mercury zinc fluoride (HgZnF4) [C2/c] was studied in ML-HSE06 hybrid DFT, where its estimated band gap equals 3.9 eV. Within ML-DD-r2SCANH, SrB2O4 (strontium metaborate) [Pc] is found to have an estimated band gap of 9.5 eV. Within an ML model of an optimally tuned hybrid with spin-orbit coupling, Bi2Ge3S6 [C2/c] is found to have an estimated band gap of 1.0 eV. cesium indium phosphide (Cs3InP2) [P-1] was studied in ML-HSE06 hybrid DFT, where its estimated band gap equals 1.3 eV. lithium thorium selenide (Li8ThSe6) [P-1] was studied in ML-GW (G0W0 from r2SCAN), where its estimated band gap equals 4.4 eV. Li4MgSnPo2Ge [Imm2] was studied in ML-HSE06 hybrid DFT, where its estimated band gap equals 0.7 eV. Within ML-HSE06 hybrid DFT, CsK(O2)2 [C2/m] is found to have an estimated band gap of 1.6 eV. Sc4CPb2S [Cmmm] was studied in ML-HSE06 hybrid DFT, where its estimated band gap equals 0.0 eV. gold strontium uranium sulfide (Au3Sr2US6) [Aea2] was studied in ML-HSE06 hybrid DFT, where its estimated band gap equals 1.9 eV. Within ML-HSE06 hybrid DFT, thallium magnesium chloride (Tl4Mg3Cl10) [I4/mmm] is found to have an estimated band gap of 4.8 eV. Li6SbH2I [Fm-3m] was studied in ML-HSE06 hybrid DFT, where its estimated band gap equals 2.4 eV. K7AsTe2 [Pnna] was studied in ML-GW (G0W0 from r2SCAN), where its estimated band gap equals 1.8 eV.